Values estimated by a neural network for materials that may not exist (not calculations):

At the ML-r²SCAN level, Ni3Pd2Pt3 (C2/m) shows an interband imaginary permittivity ε″ at 5 eV of 5.11.